| Crystal | Functional | Remark | Formation energy [eV/atom] |
|---|---|---|---|
| amorphous Bi65Cu26Al9 oxide | ML-r2SCAN+rVV10 | a learned potential made the glass | -1.40 |
| amorphous Si52Al37Cu11 oxide | ML-r2SCAN+rVV10 | a learned potential made the glass | -2.90 |
| amorphous Sb28Ge33S39 | ML-r2SCAN+rVV10 | a learned potential made the glass | -0.08 |
| amorphous S0.35Te0.34Ge0.16P0.15 | ML-r2SCAN+rVV10 | a learned potential made the glass | -0.07 |
| amorphous Sn44Zn41Ga15 oxide | ML-r2SCAN+rVV10 | a learned potential made the glass | -1.73 |
| amorphous Si0.64La0.36O1.82 | ML-r2SCAN+rVV10 | a learned potential made the glass | -3.30 |
| amorphous Cu60Zr40 | ML-r2SCAN | a learned potential made the glass | -0.06 |
| Zr0.61P0.32Nb0.07 glass | ML-r2SCAN | a learned potential made the glass | -0.88 |
| amorphous hafnium silicon oxynitride (Si/(Hf+Si) = 0.49, N/(N+O) = 0.38) | ML-r2SCAN+rVV10 | a learned potential made the glass | -2.54 |
| amorphous silicon strontium zirconium oxynitride (Sr/(Si+Sr+Zr) = 0.32, Zr/(Si+Sr+Zr) = 0.18, N/(N+O) = 0.67) | ML-r2SCAN+rVV10 | a learned potential made the glass | -1.94 |
| amorphous titanium boron aluminum oxynitride (B/(Ti+B+Al) = 0.22, Al/(Ti+B+Al) = 0.19, N/(N+O) = 0.63) | ML-r2SCAN+rVV10 | a learned potential made the glass | -1.98 |
| amorphous silicon-nitrogen-hydrogen (56 at.% Si, 37 at.% N and 7 at.% H, 2.196 g/cm3) | ML-r2SCAN+rVV10 | a learned potential made the glass | -0.51 |
| amorphous Ga0.6Zn0.27Al0.07Sn0.06O1.4 | ML-r2SCAN+rVV10 | a learned potential made the glass | -1.97 |
| amorphous B0.57Ta0.3Bi0.13O1.8 | ML-r2SCAN+rVV10 | a learned potential made the glass | -2.55 |
| amorphous InZnGaOx (In:Zn:Ga = 50:25:25) | ML-r2SCAN+rVV10 | a learned potential made the glass | -1.78 |
| amorphous Si62B24Ca14 oxide | ML-r2SCAN+rVV10 | a learned potential made the glass | -2.93 |
| amorphous Ir53Sr42Ta5 oxide | ML-r2SCAN+rVV10 | a learned potential made the glass | -2.19 |
| amorphous boron silicon magnesium oxynitride (Si/(B+Si+Mg) = 0.28, Mg/(B+Si+Mg) = 0.19, N/(N+O) = 0.46) | ML-r2SCAN+rVV10 | a learned potential made the glass | -1.88 |
| amorphous Ga0.48Ba0.42Ta0.1O1.39 | ML-r2SCAN+rVV10 | a learned potential made the glass | -2.65 |
| Ti0.38Fe0.34P0.23Nb0.05 glass | ML-r2SCAN | a learned potential made the glass | -0.49 |
| amorphous B0.6Zr0.32H0.08 (1.971 g/cm3) | ML-r2SCAN+rVV10 | a learned potential made the glass | -0.42 |
| amorphous Te0.87P0.07Al0.06 | ML-r2SCAN+rVV10 | a learned potential made the glass | 0.08 |
| amorphous Zr63Ta37 oxide | ML-r2SCAN+rVV10 | a learned potential made the glass | -3.42 |
| amorphous S0.45Mg0.34Te0.21 | ML-r2SCAN+rVV10 | a learned potential made the glass | -0.92 |